A fitted model's guesses for materials that may not exist.

According to ML-r²SCANh, cubic Zn$_{12}$Mg$_3$SrS$_{16}$ in I$\bar{4}$3m, cubic has an ε$_{inf}$ of 4.75.
According to ML-r2SCAN meta-GGA, triclinic ZrZnSiSn$_3$O$_{11}$ in P$\bar{1}$, triclinic has an ε$_{inf}$ of 4.02.